ML-r2SCAN, without spin-orbit coupling, over all directions gives Au2K4SbP (Amm2) a CBM effective mass of 0.36 m0.
ML-DFT (r2SCAN) predicts that Sr2MgC3O9 (P31c) has a CBM effective mass of 1.42 m0.
ML-r2SCAN+rVV10 predicts that PdSe4S2Br2 (P-1) has a CBM effective mass of 1.05 m0.
ML-DFT (r2SCAN) predicts that Cu2Rb2TeS (Immm) has a CBM effective mass of 0.41 m0.